| Compound | Symmetry | Functional | Static k value |
|---|---|---|---|
| Sr₃La₂Mg₁₂Ge₃N₁₆ | P2₁/c, no. 14 | ML-r2SCANh | 19.8 |